To the reader: each result here is what a machine-learned model estimates the named functional would give, not a calculation or measurement. Some random noise has been added.

For one O atom in an interstitial position as a nearest neighbour of one Co atom in place of a host Si atom in silicon, the neutral binding energy (referenced to the two isolated neutral defects, positive if pairing is favoured) at the surrogate HSE06 level of theory is 0.7 eV.
At the surrogate HSE06 level, the pair binding strength (energy by which the neutral pair lies below its separate neutral constituents) for Ge at a site normally held by Si directly beside a substitutional Zr atom in silicon is about 0.3 eV.
Question: For the nearest-neighbour configuration of the Ta interstitial and a single Ni atom replacing Si in Si, what is the neutral complex binding energy in surrogate HSE06? Answer: 2.4 eV.
The surrogate HSE06 prediction for the binding energy (separated minus paired, all defects neutral) of a single Zr atom replacing Si and a substitutional Hf atom in adjacent positions in the Si (Fd-3m) lattice is about 2.4 eV.
The surrogate HSE06 number for the defect-pair binding energy (all species neutral, positive for attraction) of a single Au atom replacing Si with the Zn-on-Si substitution as its nearest neighbour in Si (Fd-3m) is about 1.0 eV.
The table lists the surrogate HSE06 incremental interstitial binding energy for the vacancy-dopant cluster Te3V in Si (Fd-3m) with the H_i defect attached (remark: all defects neutral) as about 2.96 eV.
For SiGe, ordered as zinc blende (the real alloy is random) with an interstitial N atom sitting right next to the Au_Ge substitutional defect (remark: all defects neutral), we find the surrogate HSE06 defect-defect binding energy to be 0.86 eV.
Surrogate HSE06 | a vacancy with three N and one Mg on neighbouring lattice sites in silicon | total binding energy (neutral cluster relative to all its separate neutral parts, positive if bound) | 8.61 eV
Surrogate HSE06 neutral-state binding energy for a defect pair in SiGe, ordered as zinc blende (the real alloy is random) with interstitial O next to the Ba-on-Si substitution: 1.5 eV.
In the surrogate HSE06 description of Ca on a host lattice site next to an interstitial Fe atom in silicon, the defect-pair binding energy (all species neutral, positive for attraction) is about 2.2 eV.
Here the pair binding strength (energy by which the neutral pair lies below its separate neutral constituents) for a single vanadium atom replacing Ge paired with a single Sb atom replacing Ge at nearest-neighbour distance in Ge is given by surrogate HSE06 as 0.6 eV.
The table lists the surrogate HSE06 neutral-pair binding energy (positive when the pair is more stable than its separate neutral parts) for a defect pair in SiGe (F-43m) with H on the Si sublattice next to one Nb atom in place of a host Ge atom as 2.4 eV.
